Estimates from a network trained on simulations for possibly hypothetical materials (not simulated directly)

When magnesium tantalum vanadium oxide (Mg2TaV3O12) [No. 71] is calculated with ML-r²SCAN, the effective mass of electrons is 2.5 m0.
When amorphous hafnium zirconium oxynitride (Zr/(Hf+Zr) = 0.49, N/(N+O) = 0.12) is calculated with ML-r2SCAN+rVV10 (remark: a learned potential made the glass), the E_form is -3.4 eV atom⁻¹.
When Sr5As2S2(102) [No. 26] (from the bulk band edges) is calculated with ML-r²SCAN, the E_vac − E_VBM is 3.1 eV.
We ran ML-r2SCAN+rVV10 on 1L α-In2Se3 (tetrahedral In down) supported on Ru(0001) and found that its work of separation without relaxation is 2.2 J/m².
We ran ML-r2SCAN+rVV10 on amorphous hafnium scandium zirconium oxynitride (Sc/(Hf+Sc+Zr) = 0.29, Zr/(Hf+Sc+Zr) = 0.16, N/(N+O) = 0.48) (remark: a learned potential made the glass) and found that its Young's modulus of elasticity is 156 GPa.
We ran ML-r²SCAN on Ag2MnSb [I-4m2] and found that its formation energy per atom is 0.0 eV atom⁻¹.
We ran ML-r2SCAN with HSE06 band edges on O vacancy in Fe2Mo3O12 [Pbcn] (in the growth that favours it most) (remark: further charges may be stable) and found that its formation energy with the Fermi level at midgap is 0.6 eV.
When Si/Hg0.3125Cd0.0625Mg0.625S (substrate: Ge(001)) is calculated with ML-HSE06 + spin-orbit coupling (remark: this method failed a lab check), the valence-band offset (Si minus Hg0.3125Cd0.0625Mg0.625S) is 1.4 eV.
When two-layer Ca2NiO2I2 is calculated with ML-r2SCAN+rVV10 (remark: this method failed a lab check), the work of separation W_sep is 0.26 J/m².
When RbCO [No. 139] is calculated with ML-r²SCAN, the effective mass of electrons is 0.7 m0.
We ran ML-r²SCAN on neutral V_O in ytterbium aluminum cobalt oxide (Yb3AlCo2O9) [No. 2] (O-rich) and found that its formation enthalpy is 3.0 eV.
When Fm-3m SrF2(111) on P63/mmc WSe2(0001) is calculated with ML-r2SCAN+rVV10 with HSE06 band edges, the valence-band offset (SrF2 minus WSe2) is -4.3 eV.
We ran ML-r²SCAN on Ga3NiGePd [No. 62] and found that its estimated energy band gap is 0.0 eV.
We ran ML-r2SCAN+rVV10 on Er4GeTe3 [No. 148] (remark: 4f levels left out) and found that its estimated energy band gap is 0.0 eV.
We ran ML-r2SCAN+rVV10 on Be2ReI4F3 [No. 25] and found that its effective mass of electrons is 3 m0.
When GaN(10-10) with a TiB overlayer is calculated with ML-r²SCAN, the interfacial energy is 0.8 J/m².
We ran ML-r2SCAN+rVV10 with HSE06 band edges on KSmS2(10-14) on Sr2TiO4(001) (remark: 4f levels left out) and found that its valence-band offset (KSmS2 minus Sr2TiO4) is 1.2 eV.
We ran ML-r2SCAN+rVV10 on Co(0001) on MoO3(100) (molybdite structure) (remark: this method failed a lab check) and found that its W_sep is 1.1 J/m².
When Ni3Bi on a ZrO2 substrate is calculated with ML-r²SCAN (remark: a learned potential made the glass; this method failed a lab check), the effective workfunction Φ_eff is 4.2 eV.
We ran ML-r²SCAN on Zn7As [P21/m] and found that its shear modulus is 22 GPa.
We ran ML-r2SCAN+rVV10 on Cs3NaCr2Si8Sb6Se24 [No. 2] (temperature: 300) and found that its κ_L (avg., isotopically pure, 300 K, r2SCAN-BTE) is 0.5 W/m·K.
We ran ML-r2SCAN+rVV10 on InP(110) with a Mo(110) overlayer (remark: this method failed a lab check) and found that its W_sep is 2.8 J/m².
We ran ML-r²SCAN on crystalline CoWC2 on an Al2O3 substrate (remark: a learned potential made the glass; this method failed a lab check) and found that its effective workfunction Φ_eff is 4.4 eV.
When cesium strontium plutonium oxide (CsSr2PuO5) [No. 71] is calculated with ML-r²SCAN, the formation energy per atom is -2.9 eV atom⁻¹.